Properties predicted by machine learning for possibly hypothetical materials:

formula; space group; system; functional; remark; result
amorphous Si29B28Al24Ca19 oxynitride with 7% N; -; -; ML-r2SCAN with HSE06's shift; "a learned potential made the glass; this method failed a lab check"; estimated optical band gap E_g from the Tauc plot 6.22 eV
W3Ru on Al2O3; -; -; ML-DFT (r2SCAN); "a learned potential made the glass; this method failed a lab check"; EWF 4.19 eV
CuPdSr6; R-3; (11-20) slab; ML-DFT (r2SCAN); -; workfunction 2.54 eV
amorphous Al0.8Si0.2O1.6 on monolayer WS2; -; -; ML-r2SCAN with hybrid band edges; "a learned potential made the glass; this method failed a lab check"; conduction band offset (Al0.8Si0.2O1.6 relative to WS2) 1.89 eV
a-SiMgTaOx (Si:Mg:Ta = 55:31:14); -; -; ML-hybrid DFT (HSE06); a learned potential made the glass; estimated bandgap energy with band tails included 5.23 eV
C2/m AlNbO4(20-1) on Fm-3m MgS(100); -; -; ML-r2SCAN+rVV10 with HSE06 band edges; -; valence band offset (AlNbO4 relative to MgS) -1.48 eV
cubic BAs(110)/cubic CaO(100); -; -; ML-r2SCAN+rVV10 with HSE06 band edges; -; valence band offset (BAs relative to CaO) 0.25 eV
stack with a mixed oxide of tantalum (75%) and magnesium (25%) between amorphous SiO2 and amorphous HfO2; -; -; ML-DFT (r2SCAN); "a learned potential made the glass; this method failed a lab check; the HfO2 is largely crystalline"; threshold voltage shift -0.155 V
NiSb2 on InAlP2(110); -; -; ML-r2SCAN with HSE06 band edges; this method failed a lab check; n-type SBH 1.23 eV
SnCd3K2Sb4; Cm; -; ML-hybrid DFT (HSE06); -; estimated band gap 0.00 eV
ordered V3As0.2P12.8; C2; -; ML-r2SCAN+D4; -; ΔH_f -0.38 eV/atom
Ga2MgSiN4; Cmc2_1; -; ML-DD-r2SCANH with spin-orbit coupling; -; estimated band gap 4.87 eV
stack with a mixed oxide of germanium (75%) and scandium (25%) between amorphous SiO2 and amorphous HfO2; -; -; ML-DFT (r2SCAN); "a learned potential made the glass; this method failed a lab check; the HfO2 is largely crystalline"; threshold voltage shift -0.074 V
VAlMg4O6; Pmma; -; ML-r2SCAN+U and HSE06; -; static relative permittivity 10.3
NiPd6Au2; Fmmm; (110) surface; ML-DFT (r2SCAN); -; workfunction 5.08 eV
MoYO3; Pnma; -; ML-HSE06, on the structure from r2SCAN; -; clamped-ion dielectric permittivity ε(∞) 5.23
Pm-3m NdB6(111) on I41/amd TiO2(112); -; -; ML-r2SCAN+rVV10; this method failed a lab check; W_sep 1.01 J/m2
Ba3V2O8; R-3m; (10-14) surface, from the bulk band edges; ML-hybrid DFT (HSE06); -; VBM depth below vacuum 7.31 eV
Fdd2 PtF4(010) on P-4m2 InGaSb2(001) [zincblende (100)], fit 2; -; -; ML-r2SCAN+rVV10 with HSE06 band edges; -; valence band offset (PtF4 relative to InGaSb2) -2.19 eV
Si2GeBr2O10; P2_1/c; C(O) defect; ML-r2SCAN with HSE06 band edges; further charges may be stable; (0/−1) level relative to the valence band maximum 3.18 eV
MgY; Pm-3m; V(Y)^0 defect, at the Y-rich extreme; ML-DFT (r2SCAN); -; defect formation energy 1.90 eV
Sn2BeMgP4; I-4; Rh(Sn) defect; ML-r2SCAN with HSE06 band edges; further charges may be stable; (+1/0) level relative to the valence band maximum 0.52 eV
Td-WTe2–1L-MoSe2 interface; -; -; ML-r2SCAN+rVV10; -; unrelaxed interfacial cleavage energy 0.27 J/m2
ordered In0.8Al0.2N; Cm; -; ML-DFT (r2SCAN); -; effective hole mass 1.21 m_0
amorphous Si23Ga22S3Te52; -; -; ML-r2SCAN+D3; a learned potential made the glass; ΔE_form -0.14 eV/atom
Sc2La2BaO7; P4_2/mnm; K(Ba) defect; ML-hybrid DFT (HSE06); further charges may be stable; (0/−1) level relative to the valence band maximum 0.45 eV
GaAs1−xPx (x = 0.5625)/InxAl1−xP (x = 0.1875) heterojunction on In0.125Al0.875As(001); -; -; ML-HSE06+SOC; this method failed a lab check; valence band offset (GaAs0.4375P0.5625 relative to In0.1875Al0.8125P) 0.67 eV
Sc7O3Ti4; P3m1; -; ML-DFT (r2SCAN); -; ΔH_f -1.32 eV/atom
Ba6GaSi4Pd12; P4/mmm; (113) surface; ML-DFT (r2SCAN); -; E_ad of F using r²SCAN -2.44 eV
ZrTiMo; P4/nmm; (112) surface; ML-DFT (r2SCAN); -; workfunction 3.98 eV
ZrPd2GaCu; I4mm; -; ML-DFT (r2SCAN); -; estimated band gap 0.00 eV
CoAl(110) on top of NbO(110) (niobium monoxide structure); -; -; ML-r2SCAN+rVV10; this method failed a lab check; W_sep 3.03 J/m2